crystal	space group	functional	maximum phonon frequency [cm-1]
Li7O12Ti5	P1, triclinic	ML-r2SCAN+U	755
KMn2V2O7Cl	Pma2	ML-r2SCAN+U	974
Au2BaF8	P21/c, monoclinic	ML-r²SCAN	635
Ag3O2Se2V	Cmm2, orthorhombic	ML-r2SCAN+rVV10	808
strontium metaborate	R-3c, rhombohedral	ML-r²SCAN	1548
Ba6Ni5O15	R32, rhombohedral	ML-r2SCAN+U	672
bismuth chloride oxide	R-3, rhombohedral	ML-r²SCAN	549
TaGa2B6Mo3	P-43m	ML-r²SCAN	783
cobalt disulfide	I4/m, tetragonal	ML-r²SCAN	439
SbTe2Y4	Cmcm, orthorhombic	ML-r²SCAN	198
Ta2VZn3O9	P-1	ML-r2SCAN+U	824
Ag3As2Rb3	R-3m, rhombohedral	ML-r2SCAN+rVV10	240